The numbers that follow are not calculations or measurements: all are machine-learned estimates of what the specified method would give. Some random noise has been added.

For reference, the surrogate DFT-r2SCAN dopant segregation energy for the Nb interstitial located at the Ge(001)/Nb5Si3 (relaxed from COD 1528784) boundary (remark: an idealized interface) is -3.0 eV.
Q: What is the surrogate DFT-HSE06 complex binding energy (isolated defects minus complex) for neutral pair from neutral constituents for the titanium-barium pair (Ti_Ga–Ba_Ga) in GaAs? A: about 2.07 eV.
Going by surrogate r²SCAN+rVV10, the work of separation (relaxed separated slabs minus the joined interface, per unit area, with the impurity on its preferred side) for an overlayer of TiAl(101) on IrO2(100) with H at an areal density of 4.2 nm^-2 at the buried interface (remark: this method has passed no lab check, and failed one on pairs that react) should be about 4.91 J/m^2.
For a Te substitutional neighboring a Ca substitutional in elemental silicon-I, the surrogate DFT-HSE06 binding energy (positive if they attract) (between neutral defects) is 3.1 eV.
For Au on the Al site adjacent to Ta on the Al site in rhombohedral AlLaO3, the binding energy (positive if they attract) (between neutral defects) at the surrogate DFT-HSE06 level of theory is about 4.90 eV.
Within the surrogate DFT-HSE06 approximation, the binding energy (positive if they attract) (between neutral defects) for the As_Si-La_Si complex in silicon-I takes the value 2.0 eV.
The value we adopt for the surrogate DFT-r2SCAN interface segregation energy (lowest-energy interface site minus semiconductor bulk site) of a substitutional Bi atom at the V3Ge/Si(110) interface (remark: an idealized interface) is -1.1 eV.
